Machine-learning estimates, not calculations

Crystal, Symmetry, System, Theory, Remark, Result
GaP, -, Zn–C defect pair (Zn_Ga–C_i), surrogate hybrid DFT (HSE06), shallow levels aren't counted, (-/2-) double acceptor level above the valence band 1.99 eV
monoclinic HfO2, "P21/c, monoclinic", Na–W defect pair (NaHf–WHf), ML-predicted hybrid DFT (HSE06), shallow levels aren't counted, (+/-) transition level above the valence band 1.13 eV
ordered Hf0.5Zr0.5O2, "Pc, monoclinic", "Ge–Fe defect pair (Ge_Hf–Fe_i), chemically ordered alloy", ML-estimated hybrid DFT (HSE06), shallow levels aren't counted, (3+/2+) triple donor level above the valence band 1.87 eV
CuAu-I ordered In0.5Ga0.5As, "P-4m2, tetragonal", "B–Nb defect pair (BGa–NbGa), chemically ordered alloy", surrogate hybrid DFT (HSE06), shallow levels aren't counted, (2+/0) transition level above the valence band 0.31 eV
cubic Y2O3, -, S–Si defect pair (SO–SiY), ML-hybrid DFT (HSE06), shallow levels aren't counted, (+/-) transition level above the valence band 4.72 eV
alpha-quartz SiO2, "P3221, trigonal", P–Sn defect pair (PO–SnSi), ML-hybrid DFT (HSE06), shallow levels aren't counted, (0/-) acceptor level above the valence band 3.83 eV
4H-SiC, -, Cl–Sc defect pair (ClC–ScSi), surrogate hybrid DFT (HSE06), shallow levels aren't counted, (-/2-) double acceptor level above the valence band 3.11 eV
bixbyite In2O3, "Ia-3, cubic", Co–F defect pair (Co_i–F_i), ML-hybrid DFT (HSE06), shallow levels aren't counted, (2+/+) double donor level above the valence band 0.94 eV